# ML estimates for known or invented materials

At the ML-r²SCAN+rVV10 level, the strontium tin telluride Sr4SnTe5 [I4] (remark: without LO-TO splitting) shows a highest phonon wavenumber at q = 0 (without LO–TO splitting) of 135 cm-1.

According to ML-HSE06, amorphous S80La15Al5 oxide (remark: a learned potential made the glass) has a predicted band gap E_g including band-tail states of 5.5 eV.

According to ML-r²SCAN+D3, amorphous As49Te51 (remark: a learned potential made the glass) has a predicted electronic band gap ignoring tail states of 1.0 eV.

At the ML-r²SCAN with HSE06 band edges level, interstitial Cl (Cl_i) in calcium fluoride CaF2 [Fm-3m] (growth conditions giving the lowest defect formation energy) (remark: further charges may be stable) shows a formation energy ΔE_f with the Fermi level at the center of the bandgap of 3.6 eV.

At the ML-r2SCAN level, a single Ba ↔ Sr site swap in barium strontium aluminum oxide BaSrAl4O8 [P21] (charge: 0) shows a total energy change on exchanging the positions of two nearby atoms of 0.3 eV.

According to an ML model of a dielectric-dependent hybrid + SOC, LaScO3/BaTiO3, (001) orientation, at the in-plane lattice constant of PbHfO3 (remark: this method failed a lab check) has a VBO (LaScO3 − BaTiO3) of -0.4 eV.

According to ML-r²SCAN+rVV10, CaC2O4 [Pmna] has an enthalpy of formation of -2.0 eV/atom.

At the ML-r²SCAN0 level, the calcium gallium bismuth oxide Ca3Ga5BiO12 [P-1] shows a static k value of 12.

According to ML-r2SCAN, Zr6Sc4As2PS4 [I4/mmm] has an elastic shear modulus of 64 GPa.

According to ML-r2SCAN, intermetallic NbAu2 [P-42m] has a compression modulus of 183 GPa.

At the ML-HSE06 level, a (100) slab of SrCuSCl [P4/nmm] (from the bulk band edges) shows an ionization potential (IP) of 4.6 eV.

At the ML-r²SCAN+rVV10 level, a (001) slab of intermetallic Pd2GaBi [Pmmn] shows a specific surface energy of 0.8 J m-2.

According to ML-HSE06, Cs2Dy18Be2Co3Br36 [Pnma] has an electronic dielectric constant of 4.8.

At the ML-r²SCAN+rVV10 with HSE06 band edges level, Au(111) on a Sr2TiO4(001) (K2NiF4 structure) substrate shows an electron barrier height of 2.1 eV.

At the ML-RPBE level, the (10-10) surface of MgAl2C2 [P-3m1] shows a *CO adsorption energy ΔE from RPBE of -1.3 eV.

According to ML-r2SCAN, the potassium chromium oxide K2CrO3 [C2/c] has a lattice contribution to the thermal conductivity at 300 K (directional average, single isotope per element, r2SCAN + BTE) of 1.5 W/(m·K).